ML estimates for known or invented materials (not calculations).

ML-r2SCAN+rVV10 with HSE06 band edges run on Ni(100) contact to monolayer PdS₂ (remark: this method failed a lab check) finished: φ_Bn = 0.80 eV
ML-r2SCAN+rVV10 with HSE06 band edges run on monolayer SnSe2 on Zr(10-10) (remark: this method failed a lab check) finished: φ_Bn = 0.30 eV
ML-r2SCAN+rVV10 with HSE06 band edges run on NbSe₂ contact to monolayer SnS (remark: this method failed a lab check) finished: φ_Bn = 1.87 eV
ML-r2SCAN+rVV10 with HSE06 band edges run on monolayer GaTe on Ir(100) (remark: this method failed a lab check) finished: φ_Bn = 0.92 eV
ML-r2SCAN+rVV10 with HSE06 band edges run on Fe(110) contact to monolayer Sb₂Te₃ (remark: this method failed a lab check) finished: φ_Bn = -0.25 eV
ML-r2SCAN+rVV10 with HSE06 band edges run on Sn(101) contact to monolayer h-BN (remark: this method failed a lab check) finished: φ_Bn = 2.82 eV
ML-r2SCAN+rVV10 with HSE06 band edges run on monolayer SnS on IrTe2 (remark: this method failed a lab check) finished: φ_Bn = 1.52 eV
ML-r2SCAN+rVV10 with HSE06 band edges run on MoSi₂(110) contact to monolayer ZrSe₂ (remark: this method failed a lab check) finished: φ_Bn = 0.28 eV
ML-r2SCAN+rVV10 with HSE06 band edges run on VTe₂ contact to monolayer WSi₂N₄ (remark: this method failed a lab check) finished: φ_Bn = 1.78 eV
ML-r2SCAN+rVV10 with HSE06 band edges run on Cu(111) contact to monolayer BiOBr (remark: this method failed a lab check) finished: φ_Bn = -0.41 eV
ML-r2SCAN+rVV10 with HSE06 band edges run on monolayer Sb2Te3 on TiSe2 (remark: this method failed a lab check) finished: φ_Bn = 0.55 eV
ML-r2SCAN+rVV10 with HSE06 band edges run on monolayer BiOCl on Pt(100) (remark: this method failed a lab check) finished: φ_Bn = 0.16 eV